# Predictions of a model fitted to DFT for possibly hypothetical materials

* MnNiAl4 (I41/amd): ML-HSE06 predicted bandgap 0.00 eV
* RhSi5O12 (P2_12_12): ML-HSE06 predicted bandgap 2.31 eV
* Cs3KRb2Ti3F18 (C2/c): ML-HSE06 predicted bandgap 6.60 eV
* thallium gallium nitride TlGa15N16 (Im-3m): ML-HSE06 predicted bandgap 1.38 eV